Estimates for ideal, clean interfaces

When Fm-3m HfC(100) on I-42m Cu2ZnGeS4(001) is calculated with ML-r²SCAN+rVV10 (remark: this method failed a lab check: work of separation), the ideal work of separation is 1.2 J/m^2.